Machine-learning estimates, not calculations

formula & method & remark & work of separation [J m⁻²] \\
\hline
cubic SrHg(100) on top of orthorhombic Bi$_{2}$SiO$_{5}$(100) & ML-r²SCAN+rVV10 & this method failed a lab check: work of separation & 2.54 \\
cubic CeO$_{2}$(111) on top of rhombohedral Ca$_{2}$AsI(0001) & ML-r²SCAN+rVV10 & - & 0.17 \\
P3121 GaPO4(10-10) on P63mc AlN(11-20) & ML-r²SCAN+rVV10 & - & 1.45 \\
tetragonal Ta$_{3}$B$_{2}$(100) on top of cubic YPd$_{3}$(110) & ML-r²SCAN+rVV10 & - & 3.92 \\
Cmcm ZrSi2(010) on Pbcn BiVO4(010) & ML-r²SCAN+rVV10 & this method failed a lab check: work of separation & 2.34 \\
fluorite-structured NiSi$_{2}$(110) covered by Au(001) & ML-r²SCAN+rVV10 & this method has passed no lab check, and failed one on pairs that react & 2.46 \\
cubic PdCu$_{3}$(110) on top of tetragonal Pd$_{4}$Se(100) & ML-r²SCAN+rVV10 & - & 3.52 \\
cubic CdSe(110) on top of cubic BP(100) & ML-r²SCAN+rVV10 & - & 1.16 \\
Ta(110) on Hf-ended HfB2(0001) (aluminium diboride structure) & ML-r²SCAN+rVV10 & this method has passed no lab check, and failed one on pairs that react & 4.96 \\
L12 CuAu$_{3}$(100) on top of cubic BaMoO$_{3}$(111) & ML-r²SCAN+rVV10 & - & 2.67 \\
Pm-3m Ti3InN(110) on Pm-3n Cr3Si(100) & ML-r²SCAN+rVV10 & - & 4.66 \\
orthorhombic FeAl$_{3}$Si$_{2}$(001) on top of hexagonal AuSn(10-10) & ML-r²SCAN+rVV10 & - & 2.19 \\
hexagonal GaS(0001) on top of tetragonal MgSiAs$_{2}$(100) & ML-r²SCAN+rVV10 & - & 0.32 \\
hexagonal AuSn(10-11) on top of rock-salt ThSe(100) & ML-r²SCAN+rVV10 & - & 1.49 \\
hexagonal Tm(0001) on top of cubic YH$_{2}$(111) & ML-r²SCAN+rVV10 & - & 2.04 \\
wurtzite-derived Zn$_{2}$PN$_{3}$(100) on top of 4H SiC(11-20) & ML-r²SCAN+rVV10 & - & 3.69 \\
cubic SrPd$_{2}$(100) on top of L21 Co$_{2}$MnAl(110) & ML-r²SCAN+rVV10 & - & 2.77 \\
bcc Li(110) on top of cubic GeTe(100) & ML-r²SCAN+rVV10 & this method failed a lab check: work of separation & 1.54 \\
Fm-3m Rh(110) on R-3 Pd20Te7(01-12) & ML-r²SCAN+rVV10 & - & 3.36 \\
fcc Rh(100) on top of rhombohedral RbErS$_{2}$(10-11) & ML-r²SCAN+rVV10 & this method failed a lab check: work of separation & 1.48 \\
orthorhombic ZrGe$_{2}$(010) on top of cubic ZrO$_{2}$(111) & ML-r²SCAN+rVV10 & this method failed a lab check: work of separation & 1.2 \\
P4132 Nb3Al2C(110) on Pm-3n V3Sb(110) & ML-r²SCAN+rVV10 & - & 5.4 \\
hexagonal Ta$_{5}$N$_{6}$(0001) on top of rhombohedral InF$_{3}$(0001) & ML-r²SCAN+rVV10 & this method failed a lab check: work of separation & 3.38 \\
P4/mmm TaRu(101) on P-3m1 Nd2O2Se(01-11) & ML-r²SCAN+rVV10 & this method failed a lab check: work of separation & 1.75 \\
rhombohedral LiRhO$_{2}$(10-14) on top of rhombohedral KSmS$_{2}$(10-14) & ML-r²SCAN+rVV10 & - & 1.05 \\
tetragonal Cr$_{5}$B$_{3}$(001) on top of body-centered tetragonal In(001) & ML-r²SCAN+rVV10 & - & 3.14 \\
monoclinic Ni$_{3}$Sn$_{4}$(100) on top of bcc Nb(100) & ML-r²SCAN+rVV10 & - & 3.85 \\
cubic Ir(110) on top of orthorhombic YSi(111) & ML-r²SCAN+rVV10 & - & 4.36 \\
cubic CeO$_{2}$(110) on top of monoclinic HfSe$_{3}$(001) & ML-r²SCAN+rVV10 & - & 0.5 \\
tetragonal MnIr(112) on top of hexagonal WS$_{2}$(0001) & ML-r²SCAN+rVV10 & this method failed a lab check: work of separation & 1.06 \\
orthorhombic LaGaO$_{3}$(001) on top of cubic Mg$_{2}$Ge(110) & ML-r²SCAN+rVV10 & - & 1.65 \\
cubic V$_{3}$Ge(100) on top of tetragonal CoPt(001) & ML-r²SCAN+rVV10 & - & 4.4 \\